film of Si0.7Y0.3O1.85 on WS2 monolayer by ML-r2SCAN with hybrid band edges (remark: a learned potential made the glass; this method failed a lab check) -> conduction band offset (Si0.7Y0.3O1.85 relative to WS2) 2.42 eV
BaIr3H (Pm-3m) by ML-r²SCAN -> direction-averaged coefficient of linear thermal expansion (CLTE) at 300 K 11.4 10⁻⁶/K
Nb2AsSe10 (P21212, #18), vacant Nb site by ML-r2SCAN+rVV10 with HSE06 band edges (remark: further charges may be stable) -> ε(0/-) − Ev 0.68 eV
Cu4Zn3Al (Im-3m) by ML-r²SCAN -> Drude plasma frequency 8.79 eV
FrNaZrCl6 (P-31c) by ML-HSE06 -> estimated E_gap 5.24 eV
β-Al1.25In0.25Ga0.5O3/β-Al1.5Ga0.5O3 on β-AlGaO3(−201) by an ML model of a dielectric-dependent hybrid + spin-orbit coupling (remark: this method failed a lab check) -> conduction band discontinuity ΔEc (positive if higher in β-Al1.5Ga0.5O3) 0.51 eV
Sn0.61Zn0.24In0.15Ox glass by ML-r2SCAN+rVV10 (remark: a learned potential made the glass) -> Young's modulus 120 GPa
Sm4Cu2NiBi2O12 (C2/c, #15), migration of the O interstitial, ion charge: -2, path: the easiest by ML-HSE06 on a learned potential's paths -> migration energy barrier 1.28 eV
TiRe/O-terminated diamond(110) Schottky contact by ML-r²SCAN -> interfacial energy -3.46 J m-2
Sr3Ga2O6 (R-3) by ML-r2SCAN+rVV10 -> estimated E_gap 3.40 eV
B0.62Si0.3Li0.08O1.57 glass by ML-r2SCAN+rVV10 (remark: a learned potential made the glass) -> formation energy E_f -2.67 eV per atom
Pd6Ru6OsAl (R-3), (01-12) surface by ML-r²SCAN -> workfunction 4.81 eV
Ni5Zn3Ga2(111) surface (Cmmm, #65) by ML-r²SCAN -> workfunction 4.55 eV
PbSi2O6 (C2/c, #15), interstitial O by ML-HSE06 (remark: further charges may be stable) -> ε(+/0) − Ev 1.43 eV
amorphous Sb54Sr46 oxynitride with 28% N by ML-r²SCAN (remark: a learned potential made the glass) -> estimated band gap Eg including band-tail states 2.26 eV
Ge0.61Te0.19Si0.15La0.05O1.98 glass by ML-r2SCAN+rVV10 (remark: a learned potential made the glass) -> formation energy E_f -1.88 eV per atom
Sn (I41/amd, #141), isolated Na solute atom by ML-r²SCAN -> enthalpy of dissolution of the solute from its elemental form -0.15 eV
TaCo3Ru4 (P-6m2, #187) by ML-r²SCAN -> shear modulus of elasticity 108 GPa
Rb4Ca3F10 (I4/mmm, #139) by ML-r2SCAN+rVV10 -> effective mass of electrons 0.56 m_0
V5Sb2N (Pbam, #55) by ML-r²SCAN -> formation energy from the elements -0.45 eV per atom
Y2Al3Bi5 (Ibam), neutral Bi vacancy, Bi-rich by ML-r²SCAN -> formation energy 0.39 eV
Zr6Co2Zn (Immm, #71) by ML-r²SCAN -> Drude plasma frequency 1.80 eV
Ag16LuMg8Ga7F56 (C2/m, #12) by ML-HSE06 -> estimated E_gap 3.75 eV
monolayer Bi2Te3 on Tl(10-10) by ML-r2SCAN+rVV10 with HSE06 band edges (remark: this method failed a lab check) -> n-type Schottky barrier -0.81 eV